Properties predicted by machine learning for known or invented materials (not simulated directly):

Q: What does an ML model of a calculation of effective masses (r2SCAN on HSE06+D3's structure, without spin-orbit coupling) give for GaTeBr [Pbca]?
A: The mean hole mass is 1.2 mₑ.

Q: What does ML-hybrid DFT (HSE06) give for EuGd(PO4)2 [I-4m2, #119]?
A: The predicted band gap is 3.2 eV.